Properties predicted by machine learning (not simulated directly).

We ran ML-r2SCAN and r2SCAN+rVV10 on InNaRb<sub>2</sub>P<sub>2</sub> (Ibam) and found that its highest polar longitudinal optical phonon frequency is 284 cm-1.
We ran ML-r2SCAN+rVV10 and r2SCAN on SrP<sub>3</sub> (P2<sub>1</sub>/c) and found that its highest polar longitudinal optical phonon frequency is 454 cm-1.
We ran ML-r2SCAN and r2SCAN+rVV10 on SnGeS<sub>4</sub> (Pban) and found that its highest polar longitudinal optical phonon frequency is 417 cm-1.
When In<sub>2</sub>Mg<sub>2</sub>S<sub>5</sub> (P-3m1) is calculated with ML-r2SCAN and r2SCAN+rVV10, the highest polar longitudinal optical phonon frequency is 421 cm-1.
When Mo<sub>7</sub>BiMg<sub>2</sub>H<sub>6</sub>F<sub>40</sub> (C2/c) is calculated with ML-r2SCAN+U and HSE06, the highest polar longitudinal optical phonon frequency is 2678 cm-1.
When Ba2AlGaAu6S8 (C2/m) is calculated with ML-r²SCAN, the highest polar longitudinal optical phonon frequency is 450 cm-1.
We ran ML-r2SCAN and r2SCAN+rVV10 on GdSrLiSe<sub>3</sub> (C2/m) and found that its highest polar longitudinal optical phonon frequency is 355 cm-1.
When HfCaN<sub>2</sub> (Pnma) is calculated with ML-r²SCAN, the highest polar longitudinal optical phonon frequency is 736 cm-1.